Surrogate-model predictions

Within ML-predicted HSE06, an extra N atom between lattice sites directly beside a single F interstitial in diamond cubic Si in Fd-3m is found to have an equilibrium binding energy at the conduction band's bottom of 1.47 eV.
A complex of lithium replacing a tin atom and an oxygen atom at an interstitial site in alpha-SnO was studied in surrogate HSE06 (remark: shallow levels aren't counted), where its (0/-1) level measured from the valence band maximum equals 0.22 eV.
The F_C-Sb_Si complex in 4H-SiC in P63mc was studied in ML-estimated HSE06, where its pair binding energy (F_C(+1) + Sb_Si(+1) → F_C–Sb_Si(+2)) equals 0.9 eV.
Within estimated HSE06, the nearest-neighbour configuration of Mg at a site normally held by Zr and substitutional Y on the Zr site in monoclinic ZrO2 in P21/c (remark: shallow levels aren't counted) is found to have an energy of the +1/0 transition above the valence band top of 0.62 eV.
A nearest-neighbor pair of P in place of one O atom and La substituting for Ce in fluorite CeO2 was studied in surrogate HSE06, where its fixed-charge binding energy (q = -2) equals 0.16 eV.
Within estimated HSE06, substitutional Zn on the Ga site adjacent to Na occupying one Ga site in wurtzite GaN (remark: shallow levels aren't counted) is found to have a (-1/-2) level measured from the valence band maximum of 1.04 eV.
Within ML-predicted HSE06, the Re_Cu-Na_i complex in Cu2O in Pn-3m is found to have a binding energy (positive if they attract) (Re_Cu(+2) + Na_i(+1) → Re_Cu–Na_i(+3)) of -1.08 eV.
A nearest-neighbor pair of Re at a Si site and Mg in place of one Si atom in quartz (SiO2) in P3221 was studied in ML-predicted HSE06, where its binding energy (positive if they attract) (Mg_Si(-2) + Re_Si(+1) → Mg_Si–Re_Si(-1)) equals 2.39 eV.
A nearest-neighbor pair of a Na_i interstitial and Re on the Al site in wurtzite AlN was studied in estimated HSE06 (remark: shallow levels aren't counted), where its +3/+2 transition level relative to the CBM (downward) equals 4.08 eV.
Within ML-estimated HSE06, a complex of B substituting for W and Cd at a W site in tungstenite (WS2) in P63/mmc is found to have a pair binding energy (B_W(-1) + Cd_W(-1) → B_W–Cd_W(-2)) of 0.42 eV.
Within ML-estimated HSE06, a complex of a Mg_Ge substitution and a F atom at an interstitial site in diamond-cubic Ge is found to have a neutral complex dissociation energy of 1.55 eV.
Within ML-estimated HSE06, substitutional S on the O sublattice paired with a Si_In substitution in bixbyite In2O3 in Ia-3 is found to have a neutral-state association energy of 0.58 eV.
The Cd_Hf–V_Hf complex in the -6 charge state in HfO2 in Pca21 (polar orthorhombic) was studied in ML-estimated r2SCAN, where its migration barrier equals 2.34 eV.
Within ML-r2SCAN, mobile interstitial F in Pt (fcc) is found to have a rate-limiting migration barrier of 1 eV.
The Sb_Si-Te_O pair in Si2N2O in Cmc21 was studied in ML-estimated HSE06 (remark: shallow levels aren't counted), where its thermodynamic +1/-1 level above the valence band equals 3.71 eV.
Within ML-estimated HSE06, one Li atom in an interstitial position and the Hf_B substitutional defect on neighbouring sites in h-BN in P63/mmc (remark: shallow levels aren't counted) is found to have a E(+2/+1) − E_VBM of 2.62 eV.
The Ga_F-Na_Ca complex in fluorite CaF2 was studied in surrogate HSE06, where its binding energy (positive if they attract) (Ga_F(0) + Na_Ca(-1) → Ga_F–Na_Ca(-1)) equals 0.46 eV.
The first-neighbour pair formed by a single Y vacancy and substitutional Mg on the Y site in bixbyite Y2O3 was studied in ML-HSE06, where its binding energy (positive if they attract) (Mg_Y(0) + v_Y(0) → Mg_Y–v_Y(0)) equals 1.27 eV.
Interstitial C with charge +2 in BAs in F-43m (zinc-blende) was studied in estimated r2SCAN, where its migration barrier equals 1.25 eV.
One Li atom in an interstitial position directly beside a single Ag atom replacing Zn in crystalline InGaZnO4, with Ga and Zn ordered in rows was studied in surrogate HSE06 (remark: shallow levels aren't counted), where its transition level above valence band (+1/0) equals 0.55 eV.
Within estimated HSE06, a single O interstitial with a single Te atom replacing C as its nearest neighbour in C in Fd-3m is found to have an energy lowering upon pairing, Te_C(+1) + O_i(-2) → Te_C–O_i(-1) of 4.18 eV.
Within ML-predicted HSE06, Te occupying one As site directly beside one Na atom in an interstitial position in In0.5Ga0.5As, with In and Ga in alternate (001) planes (the real alloy is mostly random) is found to have a binding energy (positive if they attract) (Te_As(+1) + Na_i(+1) → Te_As–Na_i(+2)) of -0.34 eV.
Within estimated r2SCAN, Sn_Si–V_Si pair in TiSi2 (C54) is found to have an activation energy for migration of 1.16 eV.
One Al atom in place of a host Si atom with a single Mo atom replacing Si as its nearest neighbour in HfSiO4 in I41/amd was studied in ML-predicted HSE06, where its energy released by the reaction Al_Si(-1) + Mo_Si(-1) → Al_Si–Mo_Si(-2) equals -0.28 eV.